Surrogate-model predictions

formula	method	remark	work of separation [J m-2]
AuSn(0001)/Sr₂NBr(0001) interface	ML-estimated r²SCAN+rVV10	this method failed a lab check: work of separation	0.44
P-3m1 TiTe2(0001) on Pm-3m Ti3InN(111)	ML-estimated r²SCAN+rVV10	-	1.47
PtAl(110)/Bi₁₂SiO₂₀(110) interface	ML-estimated r²SCAN+rVV10	this method failed a lab check: work of separation	2.16
P6/mmm YSi2(10-10) on Pm-3m ZrRu(110)	ML-estimated r²SCAN+rVV10	-	3.14